Estimated by a model fitted to DFT

ML-predicted DFT-HSE06 run on zinc-blende GaAs (F-43m), interstitial Ni next to interstitial Ni finished: binding energy (positive if they attract) (Ni_i(0) + Ni_i(+1) → Ni_i–Ni_i(+1)) = 0.23 eV
estimated DFT-HSE06 run on germanium (Ge), Sb at a substitutional site neighboring K at an interstitial site (Sb(Ge)–Kᵢ) finished: binding energy (positive if they attract) (Fermi level at the valence band's top) = -0.25 eV
ML-DFT-HSE06 run on ordered Hf₀.₅Zr₀.₅O₂ (Pc), Sb-for-Hf substitution neighboring a Sr-for-Hf substitution (SbHf–SrHf), ordered alloy finished: binding energy (positive if they attract) (Sb_Hf(+1) + Sr_Hf(-2) → Sb_Hf–Sr_Hf(-1)) = 0.48 eV
ML-estimated DFT-HSE06 run on germanium(IV) oxide (GeO₂) (P4₂/mnm), Pt interstitial migration, rutile, q=0 finished: migration barrier = 0.79 eV
ML-DFT-HSE06 run on gallium mononitride (GaN), Ge-for-Ga substitution neighboring interstitial Ga (Ge(Ga)–Gaᵢ) finished: binding energy (positive if they attract) (Fermi level at the conduction band's bottom) = 0.37 eV
ML-predicted DFT-HSE06 run on cubic diindium trioxide, La-for-In substitution neighboring F at an interstitial site (La(In)–Fᵢ) (remark: shallow levels aren't counted) finished: transition level above valence band (0/-1) = 0.99 eV
estimated DFT-HSE06 run on zircon-type hafnium(IV) silicate, La-for-Hf substitution neighboring a Se-for-O substitution (LaHf–SeO) finished: binding energy (positive if they attract) (Fermi level at mid-gap) = 0.15 eV
surrogate DFT-r2SCAN run on BAs (F-43m), Ti migration by the vacancy mechanism, zinc-blende, on B's site, paired with a vacancy of B, charge 0 finished: migration barrier = 3.86 eV